Estimates, from a fitted model

Columns: ML-estimated static relative permittivity; ML-estimated room-temperature thermal conductivity [W/(m K)]; ML-estimated volume per atom [Å³ per atom]; ML-estimated fundamental band gap [electron-volts]
ZnSi₄Te₂MoN₆ 10.4, 5.7, 15.5, 2.06
Sr3CaPdO6 (space group R-3c) 12.6, 1.9, 14.1, 2.20
FeIn₂O₄ 11.6, 7.4, 12.6, 1.98
Ca₄NdGa₃O₁₀ 13.1, 2.3, 13.9, 4.92
Eu0.9Ba0.1O 26.5, 1.9, 17.5, 1.22
Sr₂Mg₂TeSeO₂ 10.0, 2.3, 22, 3.18
La₂Mo₂H₂SeO₁₂ 11.0, 1.7, 13.4, 3.86
Eu2FePdO6 21.8, 4.2, 11.8, 1.39